Estimated by a model fitted to DFT

formula & functional & remark & ideal work of separation (W$_{sep}$) [J m⁻²] \\
\hline
film of cubic TiN(100) on cubic LaTe(100) & ML-estimated r2SCAN+rVV10 & - & 0.9 \\
Pm-3m SrTiO3(110) on F-43m GaAs(100) & ML-estimated r2SCAN+rVV10 & - & 0.8 \\
film of orthorhombic Ni$_2$Si(001) on scheelite-type CaZnF$_4$(001) & ML-estimated r2SCAN+rVV10 & this method failed a lab check: work of separation & 0.6 \\
film of hexagonal WN(10$\bar{1}$0) on orthorhombic Sb$_2$Se$_3$(101) & ML-estimated r2SCAN+rVV10 & this method failed a lab check: work of separation & 0.4 \\
film of tetragonal TiAl$_3$(101) on tetragonal Nb$_5$Se$_4$(100) & ML-estimated r2SCAN+rVV10 & - & 1.3 \\
film of tetragonal Ga$_2$Te$_5$(100) on rhombohedral Ba$_2$PCl(0001) & ML-estimated r2SCAN+rVV10 & - & 0.4 \\
film of cubic ZrMo$_2$(110) on cubic LaRh$_2$(110) & ML-estimated r2SCAN+rVV10 & - & 5 \\
P6/mmm YCu5(10-10) on I-42d SiO2(001) & ML-estimated r2SCAN+rVV10 & this method failed a lab check: work of separation & 2.7 \\
film of tetragonal CoPt(100) on TiSi$_2$(021) (Cmcm) & ML-estimated r2SCAN+rVV10 & - & 4.7 \\
film of tetragonal Sn(110) on bct Pa(110) & ML-estimated r2SCAN+rVV10 & - & 2.3 \\
film of tetragonal Hf$_2$Si(101) on hexagonal ZrNi$_3$(10$\bar{1}$0) & ML-estimated r2SCAN+rVV10 & - & 4.1 \\
film of cubic La(100) on monoclinic TaSb$_2$(20$\bar{1}$) & ML-estimated r2SCAN+rVV10 & - & 2.5 \\
Pnnm In4Se3(010) on Pnma SrHfO3(010) & ML-estimated r2SCAN+rVV10 & - & 0.4 \\
Pnma PdSi(101) on I41md NbP(001) & ML-estimated r2SCAN+rVV10 & - & 3.7 \\
Fm-3m Au(110) on P3121 GeO2(10-11) & ML-estimated r2SCAN+rVV10 & this method failed a lab check: work of separation & 1.3 \\
film of hexagonal Ti$_2$AlC(0001) on tetragonal BaO$_2$(110) & ML-estimated r2SCAN+rVV10 & this method failed a lab check: work of separation & 6.4 \\